ML estimates for materials that may not exist.

At the ML-r2SCAN level, Ca2Y4Ga5Sn4 [P4/mbm] shows a predicted band gap of 0.00 eV.
According to ML-r²SCAN+rVV10 with HSE06 band edges, monolayer SnSe2 on Sn(100) (remark: this method failed a lab check) has an electron barrier of 0.06 eV.
According to ML-r²SCAN+rVV10 with HSE06 band edges, N on S's site in Bi2SnS4 [R-3m] (in the growth that favours it most) (remark: further charges may be stable) has a formation energy with Fermi level in mid gap of 2.64 eV.
At the ML-r2SCAN level, AgBeAlO3 [P3m1] (at 300 K) shows an isotopically pure lattice thermal conductivity of 42 W/(m K).
According to ML-DD-RSH-CAM, a F-on-O substitution in Au2O(SeO3)2 [Pba2] (remark: further charges may be stable) has a transition level above valence band (0/-1) of 3.08 eV.
At the ML-r²SCAN+U level, YAsO4 (yttrium orthoarsenate) [P43] (T = 300 K) shows an isotopically pure lattice thermal conductivity of 5.5 W/(m K).
According to ML-r²SCAN+rVV10, PCuPdTe3 [P212121] has a formation energy of -0.12 eV per atom.
According to ML-RPBE, the (010) face of Nb10Cr3GaGe7Bi2 [Cmmm] has an adsorption energy of H by RPBE of 0.10 eV.
According to ML-r2SCAN, Hf4PtC2 [Cmcm] has a formation energy of -0.98 eV per atom.
According to ML-r²SCAN with hybrid band edges, a-Al0.8La0.2O0.91N0.39/GaN (remark: a learned potential made the glass; this method failed a lab check) has an electron barrier of 1.81 eV.
At the ML-r²SCAN+rVV10 level, a TiAl(101) coating on fluorite-type CdF2(111) (remark: this method failed a lab check) shows a work of separation of 1.57 J/m².
According to ML-r2SCAN, SiNiHg2O5 [C2/c] (T = 300 K) has an isotopically pure lattice thermal conductivity of 2.48 W/(m K).
At the ML-r²SCAN with HSE06 band edges level, Si on B's site in ScBO3 [R-3c] (remark: further charges may be stable) shows a transition level above valence band (+1/0) of 4.89 eV.
At the ML-r2SCAN level, Ag3IrF8 [C2] shows a bulk modulus of 35.0 GPa.
According to ML-r²SCAN+rVV10, a Ni(001) coating on Ti-ended 211 MAX-type Ti2SnC(0001) (remark: this method failed a lab check) has a work of separation of 5.44 J/m².
According to ML-r2SCAN, Li4Zn2P2S [P-3m1] has a mean lattice thermal conductivity with one isotope of each element at 300 K by the Boltzmann equation in r2SCAN of 3.5 W/(m K).